Estimated by a model fitted to DFT

ZrO2, Mo interstitial [+6], monoclinic by ML-r2SCAN -> hopping barrier for long-range diffusion 2.23 eV
TaN [P-6m2], Ca on Ta moving with a neighbouring V_Ta, WC-type by ML-r2SCAN -> diffusion barrier 3.79 eV
zinc-blende InP, nearest-neighbor pair of oxygen at a phosphorus site and substitutional arsenic on the phosphorus sublattice by ML-HSE06 -> binding energy of the pair in charge state 0 0.11 eV
diamond-cubic Ge [Fd-3m], complex of a N atom occupying a Ge site and interstitial F by ML-HSE06 -> energy released by the reaction N_Ge(-1) + F_i(-1) → N_Ge–F_i(-2) 0.31 eV